Estimated by a model fitted to DFT

cubic ScPt3(100)/hexagonal VB2(10-12) junction by ML-estimated r2SCAN+rVV10 → work per unit area to separate the interface into two free surfaces 4.65 J m⁻²
orthorhombic BaPbO3(110)/rhombohedral LiRhO2(0001) junction by ML-estimated r2SCAN+rVV10 → work per unit area to separate the interface into two free surfaces 1.07 J m⁻²
Hf(0001) on B-ended VB2(0001) (aluminium diboride structure) by ML-estimated r2SCAN+rVV10 (remark: this method has passed no lab check, and failed one on pairs that react) → reversible work per unit area to separate the interface into two free surfaces 7.3 J m⁻²
tetragonal NbP(001)/hexagonal TaSi2(10-11) junction by ML-estimated r2SCAN+rVV10 → work per unit area to separate the interface into two free surfaces 4.02 J m⁻²
Ba(110) on Li2SiO3(100) (lithium metasilicate structure) by ML-estimated r2SCAN+rVV10 (remark: this method failed a lab check: a work of adhesion's change between two substrates) → reversible work per unit area to separate the interface into two free surfaces 0.36 J m⁻²
Ccce AuSn4(001) on P-3m1 MgBr2(0001) by ML-estimated r2SCAN+rVV10 (remark: this method failed a lab check: work of separation) → work per unit area to separate the interface into two free surfaces 0.22 J m⁻²
orthorhombic CaTi2O4(010)/orthorhombic SrSn(010) junction by ML-estimated r2SCAN+rVV10 → work per unit area to separate the interface into two free surfaces 1.26 J m⁻²
fcc Co(100)/tetragonal Hf3Si2(111) junction by ML-estimated r2SCAN+rVV10 → work per unit area to separate the interface into two free surfaces 4.09 J m⁻²
Hf(0001) on YB6(111) (calcium hexaboride structure) by ML-estimated r2SCAN+rVV10 (remark: this method has passed no lab check, and failed one on pairs that react) → reversible work per unit area to separate the interface into two free surfaces 3.47 J m⁻²
hexagonal TiB2(0001)/B2 YAg(111) junction by ML-estimated r2SCAN+rVV10 → work per unit area to separate the interface into two free surfaces 3.88 J m⁻²
cuprite Cu2O(110)/tetragonal Cu2CdSiTe4(110) junction by ML-estimated r2SCAN+rVV10 → work per unit area to separate the interface into two free surfaces 1.22 J m⁻²
hexagonal Ti2InN(0001)/tetragonal YSi2(103) junction by ML-estimated r2SCAN+rVV10 → work per unit area to separate the interface into two free surfaces 3.53 J m⁻²
rhombohedral TiNb3O6(10-11)/tetragonal ZnGeP2(110) junction by ML-estimated r2SCAN+rVV10 → work per unit area to separate the interface into two free surfaces 1.24 J m⁻²
tetragonal GeO2(110)/cubic CsF(100) junction by ML-estimated r2SCAN+rVV10 → work per unit area to separate the interface into two free surfaces 0.48 J m⁻²
tetragonal CoPt(001)/AuCu3-type TmIn3(110) junction by ML-estimated r2SCAN+rVV10 → work per unit area to separate the interface into two free surfaces 3.27 J m⁻²
orthorhombic Zr3AlN(021)/cubic RuAl(100) junction by ML-estimated r2SCAN+rVV10 → work per unit area to separate the interface into two free surfaces 6.07 J m⁻²
cubic CoSi2(111)/TiSi2(010) [Cmcm] junction by ML-estimated r2SCAN+rVV10 → work per unit area to separate the interface into two free surfaces 3.04 J m⁻²
orthorhombic Pd7Se4(100)/fcc Au(100) junction by ML-estimated r2SCAN+rVV10 → work per unit area to separate the interface into two free surfaces 2.14 J m⁻²
InSe(0001) [P63/mmc]/rhombohedral SrZrN2(10-14) junction by ML-estimated r2SCAN+rVV10 → work per unit area to separate the interface into two free surfaces 0.57 J m⁻²
Ni(001) in contact with rutile-type TiO2(101) by ML-estimated r2SCAN+rVV10 (remark: this method failed a lab check: a work of adhesion's change between two substrates) → reversible work per unit area to separate the interface into two free surfaces 1.72 J m⁻²
P-3m1 TiS2(0001) on Pnma AlO2H(100) by ML-estimated r2SCAN+rVV10 → work per unit area to separate the interface into two free surfaces 0.29 J m⁻²
hexagonal PdTe(10-10)/hexagonal Mg(0001) junction by ML-estimated r2SCAN+rVV10 → work per unit area to separate the interface into two free surfaces 1.37 J m⁻²
monoclinic PbTi3O7(001)/wurtzite-stannite Cu2MgSiSe4(010) junction by ML-estimated r2SCAN+rVV10 → work per unit area to separate the interface into two free surfaces 0.66 J m⁻²
hexagonal YGa2(10-11)/hcp Er(0001) junction by ML-estimated r2SCAN+rVV10 → work per unit area to separate the interface into two free surfaces 2.52 J m⁻²